# Output of a DFT surrogate for known or invented materials

We ran ML-HSE06 with spin–orbit coupling on In0.1875Al0.625Ga0.1875N/In0.0625Al0.3125Ga0.625N, (0001) orientation, at the in-plane lattice constant of Mg0.3125Zn0.6875O (remark: this method failed a lab check) and found that its electron barrier from the first layer into the second is -0.03 eV.
When IrSn2 deposited on ZnTe (001) is calculated with ML-r2SCAN with HSE06 band edges (remark: this method failed a lab check), the electron barrier is 1.29 eV.
We ran ML-r2SCAN+rVV10 on F5K4Li [I4/m] and found that its bulk modulus is 40.0 GPa.
We ran ML-r²SCAN on AsBeHf [F-43m] and found that its plasma frequency is 5.43 eV.